Machine-learning estimates for real and hypothetical materials:

Calculations on Hg₂Cu₃Tl₄BeF₁₆ in P3m1, no. 156 with ML-r2SCAN+rVV10 yield a hole effective mass of 4.7 mₑ.
With ML-r2SCAN+rVV10, we obtain for ReBa₂F₈ in P-1, no. 2 a hole effective mass of 36 mₑ.
With ML-r2SCAN, we obtain for ReLaBaN₄ in P2₁/m, no. 11 a hole effective mass of 4.7 mₑ.
Calculations on CeRbCs₂F₆ in Fm-3m, no. 225 with ML-r2SCAN yield a hole effective mass of 43 mₑ.
With ML-r2SCAN+U, we obtain for Ti₂TaFeO₈ in P-1, no. 2 a hole effective mass of 2.69 mₑ.
With ML-r2SCAN, we obtain for Sr2Ir(OH)8 in P21/c a hole effective mass of 15.6 mₑ.
Calculations on Ag₃Cs₃N₂ in R-3m, no. 166 with ML-r2SCAN yield a hole effective mass of 1.29 mₑ.
Calculations on Al₂BaS₄ in Cccm, no. 66 with ML-r2SCAN+rVV10 yield a hole effective mass of 1.34 mₑ.
Calculations on Ca2BiVO6 in R3 with ML-r2SCAN yield a hole effective mass of 3.10 mₑ.
Calculations on BaY2CdS5 in Cc with ML-r2SCAN yield a hole effective mass of 1.01 mₑ.
With ML-r2SCAN+rVV10, we obtain for C₇H₇Rh₃ in Pca2₁, no. 29 a hole effective mass of 2.00 mₑ.
With ML-r2SCAN, we obtain for Ti₇Sr₂O₁₆ in R-3, no. 148 a hole effective mass of 3.11 mₑ.
Calculations on TcTl₃Br₇ in P6₃/mmc, no. 194 with ML-r2SCAN+rVV10 yield a hole effective mass of 1.87 mₑ.
Calculations on C₆H₁₈HgCdN₄Cu₂S₅ in P-1, no. 2 with ML-r2SCAN+rVV10 yield a hole effective mass of 6.7 mₑ.
Calculations on K6SO6 in R-3 with ML-r2SCAN yield a hole effective mass of 16.4 mₑ.
Calculations on NbNa₃TeS₃ in R3m, no. 160 with ML-r2SCAN yield a hole effective mass of 1.92 mₑ.
Calculations on BiLiBr₄ in C2/m, no. 12 with ML-r2SCAN+rVV10 yield a hole effective mass of 1.38 mₑ.
Calculations on PrY2Ga3Te2S6 in Cmcm with ML-r2SCAN+rVV10 yield a hole effective mass of 0.71 mₑ.
With ML-r2SCAN, we obtain for BiKF₄ in P4/mmm, no. 123 a hole effective mass of 3.17 mₑ.
Calculations on C₂₁H₁₅FO₂Se in P1, no. 1 with ML-r2SCAN+rVV10 yield a hole effective mass of 9.3 mₑ.
With ML-r2SCAN, we obtain for GaNaP₂S₇ in C2, no. 5 a hole effective mass of 1.95 mₑ.
Calculations on LaSrO₃ in P2₁/c, no. 14 with ML-r2SCAN yield a hole effective mass of 4.6 mₑ.
With ML-r2SCAN+rVV10, we obtain for Ca₂Cs₃I₂Cl₅ in I4/mmm, no. 139 a hole effective mass of 3.7 mₑ.
Calculations on CuYPbSe₃ in Cmcm, no. 63 with ML-r2SCAN yield a hole effective mass of 0.97 mₑ.
With ML-r2SCAN+rVV10, we obtain for TaRb₃Te₄ in I-43m, no. 217 a hole effective mass of 0.93 mₑ.
With ML-r2SCAN+rVV10, we obtain for BTe in R3m, no. 160 a hole effective mass of 0.43 mₑ.
With ML-r2SCAN+rVV10, we obtain for C₂₄H₂₇GaO₆ in P1, no. 1 a hole effective mass of 13.0 mₑ.
With ML-r2SCAN+rVV10, we obtain for Cs3LuPoSe2 in Pmm2 a hole effective mass of 1.34 mₑ.
Calculations on Ba5SbRh2O11 in P-1 with ML-r2SCAN yield a hole effective mass of 7.1 mₑ.
With ML-r2SCAN+rVV10, we obtain for Sb₅As₅H₁₀C₁₆ in P2₁, no. 4 a hole effective mass of 1.17 mₑ.
With ML-r2SCAN+rVV10, we obtain for ZnCs₃Cl₅ in Pnma, no. 62 a hole effective mass of 8.0 mₑ.
Calculations on Na4ScIn3S8 in Cc (carriers: holes) with ML-HSE06 with spin-orbit coupling where it matters, averaged at 300 K, over all directions yield a ⟨m_h*⟩ (HSE06) of 1.49 mₑ.